{"compound": "Ti2Zn2C(0001) slab", "space_group": "P-3m1, #164", "method": "ML-r2SCAN meta-GGA", "work function Φ [eV]": 4.4}
{"compound": "ScY2Ru3(103) slab", "space_group": "P4/mmm, #123", "method": "ML-r2SCAN meta-GGA", "work function Φ [eV]": 3.7}